Surrogate-model predictions

{"formula": "Pm-3m TbMg(100) on I-42d CuInTe2(001)", "xc": "surrogate r2SCAN+rVV10", "remark": "this method failed a lab check: work of separation", "work of separation [J/m²]": 2.42}
{"formula": "AlB2-type YSi2(10-10)/Zr(10-10) interface", "xc": "surrogate r2SCAN+rVV10", "work of separation [J/m²]": 3.28}
{"formula": "AuZn(110)/InGaSb2(100) [zincblende (110)] interface", "xc": "surrogate r2SCAN+rVV10", "remark": "this method failed a lab check: work of separation", "work of separation [J/m²]": 1.2}
{"formula": "Pm-3m TiIr3(100) on Pnma Pd3B(001)", "xc": "surrogate r2SCAN+rVV10", "work of separation [J/m²]": 4.24}
{"formula": "Pm-3m Pd3Sn(111) on P4/mmm NbIr(100)", "xc": "surrogate r2SCAN+rVV10", "work of separation [J/m²]": 3.63}
{"formula": "BaPd(010)/NiSi(001) interface", "xc": "surrogate r2SCAN+rVV10", "work of separation [J/m²]": 1.87}
{"formula": "NbP(103)/Nb2AlC(10-10) interface", "xc": "surrogate r2SCAN+rVV10", "work of separation [J/m²]": 2.24}
{"formula": "ZrSe3(001)/Cu2ZnSnS4(001) interface", "xc": "surrogate r2SCAN+rVV10", "work of separation [J/m²]": 0.4}
{"formula": "VB(010)/ZrSi2(021) interface", "xc": "surrogate r2SCAN+rVV10", "work of separation [J/m²]": 4.24}
{"formula": "WO3(001) covered by TiAl(101)", "xc": "surrogate r2SCAN+rVV10", "remark": "this method failed a lab check: a work of adhesion's change between two substrates", "work of separation [J/m²]": 2.29}
{"formula": "Ni(111)/SrF2(110) interface", "xc": "surrogate r2SCAN+rVV10", "remark": "this method failed a lab check: work of separation", "work of separation [J/m²]": 0.56}
{"formula": "TaC(001) covered by Zn(0001)", "xc": "surrogate r2SCAN+rVV10", "remark": "this method has passed no lab check, and failed one on pairs that react", "work of separation [J/m²]": 1.44}
{"formula": "Fm-3m Cu(100) on P63/mmc WB2(0001)", "xc": "surrogate r2SCAN+rVV10", "work of separation [J/m²]": 4.51}
{"formula": "TbHg(111)/Mo2GaC(0001) interface", "xc": "surrogate r2SCAN+rVV10", "work of separation [J/m²]": 3.72}
{"formula": "TmAu(111)/PtCoO2(0001) interface", "xc": "surrogate r2SCAN+rVV10", "work of separation [J/m²]": 5.03}
{"formula": "TiIr3(110)/Cu3Au(110) interface", "xc": "surrogate r2SCAN+rVV10", "work of separation [J/m²]": 4.95}